Machine-learning estimates, not calculations

crystal, functional, remark, work of separation [J/m^2]
YAlO₃(001) (Pnma) grown on GaS(0001) (P6₃/mmc), ML-estimated r2SCAN+rVV10, -, 0.32
Pm-3m TmAu(110) on I4/mmm Sr4As2O(101), ML-estimated r2SCAN+rVV10, this method failed a lab check: work of separation, 1.23
Zr(0001) bonded to MoB₂(01−12), ML-estimated r2SCAN+rVV10, "this method has passed no lab check, and failed one on pairs that react", 4.75
SrN₂O₆(110) (Pa-3) grown on LaCrO₃(100) (Pnma), ML-estimated r2SCAN+rVV10, -, 0.89
I41/amd YPO4(100) on Fm-3m ZrO2(111), ML-estimated r2SCAN+rVV10, -, 1.5
P-3m1 TiSe2(0001) on Fm-3m CoSi2(110), ML-estimated r2SCAN+rVV10, -, 1.02
Pm-3m YbHg(110) on Pm-3m ThRh3(111), ML-estimated r2SCAN+rVV10, -, 2.75
HoTe(100) (Fm-3m) grown on K(100) (Im-3m), ML-estimated r2SCAN+rVV10, -, 0.41
Mo₃Te₄(10-11) (R-3) grown on Na(110) (Im-3m), ML-estimated r2SCAN+rVV10, -, 1.27
LaZn(110) (Pm-3m) grown on Cu₃Sn(001) (Pmmn), ML-estimated r2SCAN+rVV10, -, 2.14
PtAl(110) (P2₁3) grown on Nb₃Al₂C(110) (P4₁32), ML-estimated r2SCAN+rVV10, -, 4.26
BaAg₅(0001) (P6/mmm) grown on MnO₂(101) (P4₂/mnm), ML-estimated r2SCAN+rVV10, this method failed a lab check: work of separation, 2.01
Si₂CN₄(100) (Aea2) grown on LiI(110) (Fm-3m), ML-estimated r2SCAN+rVV10, -, 0.46
Zr(0001) bonded to Bi₂O₃(010), ML-estimated r2SCAN+rVV10, this method failed a lab check: a work of adhesion's change between two substrates, 3.55
Zn(0001) bonded to ZrO2-terminated BaZrO₃(001), ML-estimated r2SCAN+rVV10, this method failed a lab check: a work of adhesion's change between two substrates, 0.74
SrZn₂As₂(10-11) (P-3m1) grown on In₄Se₃(100) (Pnnm), ML-estimated r2SCAN+rVV10, -, 0.76
CuAu(101) (P4/mmm) grown on TiSi₂(010) (Cmcm), ML-estimated r2SCAN+rVV10, -, 2.86
Fe(100) (Im-3m) grown on ZnSb₂O₆(100) (P4₂/mnm), ML-estimated r2SCAN+rVV10, this method failed a lab check: work of separation, 2.7
P63/mmc MnBi(10-10) on Fm-3m NbN(100), ML-estimated r2SCAN+rVV10, -, 0.84
AlB₂(10-12) (P6/mmm) grown on Pd₂Ge(10-10) (P-62m), ML-estimated r2SCAN+rVV10, -, 2.95
Ga(010) bonded to NiGe(011), ML-estimated r2SCAN+rVV10, "this method has passed no lab check, and failed one on pairs that react", 2.03
LaGa₂(10-11) (P6/mmm) grown on LaPd₃(111) (Pm-3m), ML-estimated r2SCAN+rVV10, -, 2.12
P6/mmm NbB2(0001) on I41md NbAs(101), ML-estimated r2SCAN+rVV10, -, 4.25
P6/mmm ZrB2(11-20) on Pm-3n Nb3Sn(100), ML-estimated r2SCAN+rVV10, -, 4.57